TiAu$_2$ (space group #71) | ML-r2SCAN+rVV10 | formation energy: -0.43 eV/atom
amorphous La39Zr37Nb24 oxynitride with 27% N | ML-r2SCAN+rVV10 (remark: a learned potential made the glass) | formation energy: -3.01 eV/atom
R-3m LiPb(11-20) on P42/mnm ZnF2(100) | ML-r2SCAN+rVV10 with HSE06 band edges (remark: this method failed a lab check) | electron barrier: 0.54 eV
Pt$_3$Sc on top of a-HfSiO$_4$ | ML-r2SCAN (remark: a learned potential made the glass) | unrelaxed work of separation: 1.54 J/m²
LaZr$_4$C$_2$N$_3$ (space group #166) | ML-r2SCAN | predicted band gap: 0.00 eV
Y$_5$RhAs$_9$ (space group #79) | ML-r2SCAN | phonon-limited resistivity at 300 K: 37.9 μΩ cm
ScZr2Ag (space group P4/mmm), (103) surface | ML-r2SCAN | work function: 3.66 eV
Hf$_3$Ti$_3$Sb$_2$P (space group #189) | ML-r2SCAN (remark: without LO-TO splitting) | highest zone-center phonon frequency: 370 cm-1
In$_2$AlAsSe$_3$ (space group #1) | ML-HSE06 | electronic permittivity: 7.07
amorphous silicon strontium aluminum oxynitride (Si$_{0.68}$Sr$_{0.27}$Al$_{0.05}$O$_{0.602}$N$_{0.735}$) | ML-r2SCAN (remark: a learned potential made the glass) | static dielectric constant: 9.5
amorphous magnesium silicon titanium oxynitride (Mg$_{0.55}$Si$_{0.34}$Ti$_{0.11}$O$_{1.019}$N$_{0.287}$) | ML-HSE06 (remark: a learned potential made the glass) | predicted gap with tail states: 3.77 eV
RuBe$_3$ (space group #221), (211) slab | ML-RPBE | adsorption energy of H by RPBE: -0.54 eV
V$_4$RuSi$_5$ (space group #123) | ML-r2SCAN | plasma frequency: 3.91 eV
Sr$_2$Si$_2$As$_3$P (space group #5) | ML-r2SCANh | electronic permittivity: 8.6
Hf$_4$P$_3$N (space group #221), (100) slab | ML-r2SCAN | surface energy: 0.93 J/m2
Zr3RuRhAuZn3 (space group P-6) | ML-r2SCAN | bulk modulus: 146 GPa